Estimates, from a fitted model

Students should remember that CrGa1.6Si0.4 has an ML-estimated elastic constant C11 of 163 GPa.